Properties predicted by machine learning for materials that may not exist (not calculations):

With ML-r2SCAN, quasi-harmonic to first order, we obtain for MgRh2As [P4/mmm, tetragonal] a r²SCAN orientation-averaged coefficient of linear thermal expansion at 300 K of 15.5 10⁻⁶/K.
Calculations on YCuGe [P-62m, hexagonal] with ML-r2SCAN, quasi-harmonic to first order yield a r²SCAN orientation-averaged coefficient of linear thermal expansion at 300 K of 13.4 10⁻⁶/K.